PrZr<sub>2</sub>Al<sub>3</sub>Au (Immm, orthorhombic) | ML-r2SCAN meta-GGA | formation energy -0.6 eV per atom